Estimates for ideal, clean interfaces

[ML-predicted r2SCAN+rVV10] In6S7 (100) [P21/m] on a RbO (011) [Immm] substrate: work of separation = 0.44 J/m²
[ML-predicted r2SCAN+rVV10] RbO (001) [Immm] on a MgTe2O5 (110) [Pbcn] substrate: work of separation = 0.5 J/m²
[ML-predicted r2SCAN+rVV10] NdZn (111) [Pm-3m] on an InSb (111)B [F-43m] substrate (remark: this method failed a lab check: work of separation): work of separation = 2.03 J/m²
[ML-predicted r2SCAN+rVV10] NbPd3 (101) [I4/mmm] on an Au (111) [Fm-3m] substrate: work of separation = 3.85 J/m²
[ML-predicted r2SCAN+rVV10] Co2MnGa (110) [Fm-3m] on a Mg2GeO4 (110) [Fd-3m] substrate (remark: this method failed a lab check: work of separation): work of separation = 2.12 J/m²
[ML-predicted r2SCAN+rVV10] Sb (0001) [R-3m] on a ThCl4 (100) [I41/amd] substrate (remark: this method failed a lab check: work of separation): work of separation = 0.18 J/m²
[ML-predicted r2SCAN+rVV10] lithium metasilicate-structured Li2SiO3 (100)–NiAl (110) interface (remark: this method failed a lab check: a work of adhesion's change between two substrates): work of separation = 0.55 J/m²
[ML-predicted r2SCAN+rVV10] PdCu3 (100) [Pm-3m] on a Mg (10-11) [P63/mmc] substrate: work of separation = 2.82 J/m²
[ML-predicted r2SCAN+rVV10] Co (10-11) [P63/mmc] on a TiB2 (10-11) [P6/mmm] substrate: work of separation = 4.22 J/m²
[ML-predicted r2SCAN+rVV10] rutile-structured ZnF2 (100)–Rh (111) interface (remark: this method has passed no lab check, and failed one on pairs that react): work of separation = 0.64 J/m²
[ML-predicted r2SCAN+rVV10] NiSi2 (110) [Fm-3m] on a V2GaC (0001) [P63/mmc] substrate: work of separation = 4.45 J/m²
[ML-predicted r2SCAN+rVV10] Ir (100) [Fm-3m] on a TlCl (100) [Pm-3m] substrate (remark: this method failed a lab check: work of separation): work of separation = 0.92 J/m²
[ML-predicted r2SCAN+rVV10] Si3N4 (10−10) (β-silicon nitride type)–Pb (001) interface (remark: this method failed its lab check): work of separation = 0.62 J/m²
[ML-predicted r2SCAN+rVV10] TiRu (100) [Pm-3m] on a PtAs2 (100) [Pa-3] substrate (remark: this method failed a lab check: work of separation): work of separation = 3.52 J/m²
[ML-predicted r2SCAN+rVV10] P21/c Sr2B2O5(001) on I-42d CuGaS2(110): work of separation = 0.95 J/m²
[ML-predicted r2SCAN+rVV10] M′-fergusonite-structured YTaO4 (−111)–V (110) interface (remark: this method failed a lab check: a work of adhesion's change between two substrates): work of separation = 2.17 J/m²
[ML-predicted r2SCAN+rVV10] Ta3Al2C (110) [P4132] on an YSi2 (11-20) [P6/mmm] substrate: work of separation = 2.87 J/m²
[ML-predicted r2SCAN+rVV10] HfSe2 (0001) [P-3m1] on a BiCuS2 (001) [Pnma] substrate: work of separation = 0.32 J/m²
[ML-predicted r2SCAN+rVV10] Im-3m Li(110) on P213 RuGe(100) (remark: this method failed a lab check: work of separation): work of separation = 2.14 J/m²
[ML-predicted r2SCAN+rVV10] LaTe (100) [Fm-3m] on a NbAs2 (10-1) [C2/m] substrate: work of separation = 1.56 J/m²
[ML-predicted r2SCAN+rVV10] GaSe (0001) [P-6m2] on a TeO2 (110) [P41212] substrate: work of separation = 0.21 J/m²
[ML-predicted r2SCAN+rVV10] P-3m1 Ti2O(0001) on Fd-3m MgAl2O4(111) (remark: this method failed a lab check: work of separation): work of separation = 3.67 J/m²
[ML-predicted r2SCAN+rVV10] RuAl (111) [Pm-3m] on a Mg (0001) [P63/mmc] substrate: work of separation = 3.35 J/m²
[ML-predicted r2SCAN+rVV10] Pm-3m PbTiO3(110) on Cmcm DyCl3(001): work of separation = 0.48 J/m²